These calculated values have been blurred a little, so none is exact.

As for the Ge-Cl pair (Ge_Si–Cl_i) in Si-I, the pair binding energy (neutral defects, > 0 is attractive) with approximate HSE06 comes out at about -0.23 eV.
Q: What is the approximate PBE0 (+1/0) CTL above the VBM for the Cl-vacancy pair (ClO–VO) in alpha-Al2O3 (R-3c)? A: about 7.13 eV.
Note that the approximate r²SCAN partition energy ΔE (in Si − in Si0.75Ge0.25) for interstitial fluorine at the interface of silicon grown on (001)-oriented Si0.75Ge0.25 (1.66 x 10^14 cm^-2) (remark: the alloy is an ordered stand-in) is -0.11 eV.
The approximate HSE06 result for the E_mig within the (1 -1 0) plane of migration of the Ar interstitial in tetragonal SrTiO3 (I4/mcm, neutral) is about 0.9 eV.
In approximate r²SCAN+rVV10, the unrelaxed work of separation W_sep associated with 1L ZrSe2 contacted by Sb(0001) is about 0.28 J m⁻².
Approximate HSE06+SOC predicts the E_seg relative to the bulk for Sb for Si in plane 5 (site 1, with 4 Si as neighbours) at a contact of amorphous Ti0.50Si0.50 on Si, sample 14 to be about -0.42 eV.
In approximate r²SCAN, the diffusion activation energy Q associated with vacancy-mediated Ge diffusion on the Ru sublattice in hcp Ru (P63/mmc) is about 4.56 eV.
With the approximate HSE06 functional, the pair binding energy (neutral defects, > 0 is attractive) for the As-Si pair (AsN–SiGa) in hexagonal GaN works out to about -0.1 eV.
Question: For the As-Be pair (AsN–BeGa) in wurtzite GaN (P63mc) (remark: As_N–Be_Ga can rearrange into a lower defect), what is the (+1/0) CTL above the VBM in approximate r²SCAN? Answer: about -0.55 eV.
According to approximate r²SCAN, the segregation energy per defect for a Σ3(112) grain boundary in W with F at interstitial site 1, Si at interstitial site 3 and substitutional P at the compressed site, in a 3-fold supercell equals about -0.48 eV.
As for Fm-3m Rb2S(111) on R-3m YOF(0001), the CBO (Rb2S relative to YOF) with approximate r²SCAN+rVV10 with HSE06 band edges comes out at about -0.23 eV.
In approximate HSE06+SOC, the VBO (In0.125Ga0.875As0.5625P0.4375 relative to In0.6875Al0.0625Ga0.25P) associated with In0.125Ga0.875As0.5625P0.4375/In0.6875Al0.0625Ga0.25P grown on GaAs(001) is 0.4 eV.
Method: approximate r²SCAN; property: (+1/0) CTL above the VBM; structure: the Ge vacancy (VGe) in zinc-blende SiGe (F-43m, ordered mixed crystal) (remark: v_Ge(+1) can rearrange into a lower defect; v_Ge(0) can rearrange into a lower defect; at or just beyond a band edge in HSE06); value: about 0.0 eV.
